ML-DFT-HSE06 predicts that Ca2PbTeO6 [P1] has a predicted band-gap energy of 3.67 eV. ML-DFT-HSE06 predicts that NaReO4 (sodium rhenate(VII)) [No. 12] has a predicted band-gap energy of 5.60 eV. ML-DFT-HSE06 gives Na2AuVO2 [P-3m1] a predicted band-gap energy of 0.00 eV. ML-DFT-HSE06 gives C16H13N3O [No. 7] a predicted band-gap energy of 3.33 eV. ML-DFT-HSE06 predicts that Mg1 O4 Ru1 [No. 14] has a predicted band-gap energy of 1.18 eV. ML-DFT-HSE06 gives BiCuSnO2S [P-1] a predicted band-gap energy of 1.61 eV. ML-DFT-HSE06 predicts that Ba1 Ge1 Mg1 [No. 129] has a predicted band-gap energy of 0.00 eV. ML-DFT-HSE06 predicts that Ac2 Se5 Zr1 [No. 62] has a predicted band-gap energy of 1.61 eV. ML-DFT-HSE06 predicts that Ca3 Gd1 O10 Pa1 Sr3 [No. 225] has a predicted band-gap energy of 5.05 eV. ML-HSE06 with spin-orbit coupling gives PbZnSe2 [R-3m] a predicted band-gap energy of 0.43 eV. ML-DFT-HSE06 gives As1 Ba3 Na1 O6 [No. 167] a predicted band-gap energy of 4.54 eV. ML-DFT-HSE06 gives Al1 Cl4 I5 Sn3 [No. 147] a predicted band-gap energy of 2.98 eV. ML-DFT-HSE06 gives Cu1 Ga9 O18 Pd2 [No. 148] a predicted band-gap energy of 1.97 eV. ML-DFT-HSE06 gives NbO2F (niobium dioxide fluoride) [No. 14] a predicted band-gap energy of 4.20 eV. ML-DFT-HSE06 predicts that In1 Ru2 [No. 62] has a predicted band-gap energy of 0.00 eV. ML-DFT-HSE06 gives K1 Pa1 Se4 Sn1 [No. 74] a predicted band-gap energy of 1.55 eV. ML-DFT-HSE06 gives C11H15N5OS2 [P-1] a predicted band-gap energy of 3.60 eV. ML-DFT-HSE06 gives TiMnAsPH2O8 [C2/m] a predicted band-gap energy of 3.52 eV. ML-DFT-HSE06 predicts that AgBaTaTcO6 [F-43m] has a predicted band-gap energy of 2.11 eV. ML-DFT-HSE06 gives Br4 Ir1 [No. 61] a predicted band-gap energy of 0.69 eV. ML-DFT-HSE06 gives Ag1 Ce1 S3 Tl1 [No. 63] a predicted band-gap energy of 1.66 eV. ML-GW (G0W0@HSE06) predicts that Ba1 Pd9 Sc2 [No. 166] has a predicted band-gap energy of 0.22 eV. ML-DFT-HSE06 gives Cd1 I5 K2 Li1 [No. 36] a predicted band-gap energy of 3.53 eV. ML-DFT-HSE06 predicts that C9H7BrCl3N3 [No. 4] has a predicted band-gap energy of 4.32 eV.